Estimates, from a fitted model

# ML-estimated forbidden gap [electron volts]; ML-estimated static dielectric constant ε_s; ML-estimated modulus of compression [GPa]
Y2Ti3.95V0.05O11 = 3.16, 29.0, 160
NaAs3FeO9 = 2.85, 8.4, 66
KNa2Sc2PS7 = 2.51, 10.6, 32
YSc0.3Fe0.7O3 = 2.12, 21.2, 170
BaLa2CdS5 = 2.64, 19.8, 58
MnGa1.9In0.1S4 = 3.46, 8.9, 49
Ba0.05V0.95Cl2 = 3.15, 5.2, 27
CsHf0.4W1.6O6 = 3.52, 22.2, 72